{"compound": "cubic AlP(110)/orthorhombic Cs2Se3(110) junction", "method": "ML-r2SCAN+rVV10 with HSE06 band edges", "VBO (AlP − Cs2Se3) [eV]": -0.75}